Ba3SnS5 (space group P4/ncc) by ML-r2SCAN+rVV10 -> C12 24 GPa
Zr5BSb3 (space group P63/mcm) by ML-r²SCAN -> C12 78 GPa
In2Sb2O6(O2) (space group P-1) by ML-r²SCAN -> C12 135 GPa
Mg2Zr2TiIn2Cu (space group R3m) by ML-r²SCAN -> C12 56 GPa
Gd2OS2 (space group Pnma) by ML-r²SCAN -> C12 51 GPa
Ba3In2O5Te (space group P4/mmm) by ML-r²SCAN -> C12 79 GPa
Sr6Ca4Ga15Ir10 (space group Amm2) by ML-r²SCAN -> C12 58 GPa
Zr3Ag2AuAl3 (space group P-62m) by ML-r²SCAN -> C12 81 GPa
LaZnAl (space group P63/mmc) by ML-r²SCAN -> C12 30 GPa
Ta2VNi3Mo2C3 (space group Pmmm) by ML-r²SCAN -> C12 190 GPa
SrLa2Ge6W12Au3 (space group R-3m) by ML-r²SCAN -> C12 112 GPa
Ca4PdPt (space group P4/mmm) by ML-r²SCAN -> C12 27 GPa
AgFeSi (space group P-62m) by ML-r²SCAN -> C12 88 GPa
Zr2Cu3Au (space group I41md) by ML-r²SCAN -> C12 138 GPa
Ta3FeCo3B2W3 (space group I-4) by ML-r²SCAN -> C12 201 GPa
Sr5Cr5O14 (space group R-3m) by ML-r²SCAN -> C12 84 GPa
MoZr3P2 (space group Pmc21) by ML-r²SCAN -> C12 124 GPa
Sr4Pt (space group Cmce) by ML-r²SCAN -> C12 11 GPa
Hf12Ta2Au6O5 (space group P4/mmm) by ML-r²SCAN -> C12 134 GPa
Rh6Ni5Ru (space group Cmmm) by ML-r²SCAN -> C12 167 GPa
SrCo7H8 (space group I222) by ML-r²SCAN -> C12 80 GPa
Sr2Ag3PdRh2F16 (space group Pmmn) by ML-r²SCAN -> C12 43 GPa
CrGa3Fe3B4Pd5 (space group P1) by ML-r²SCAN -> C12 133 GPa
NiHf8C4S8 (space group R-3m) by ML-r²SCAN -> C12 66 GPa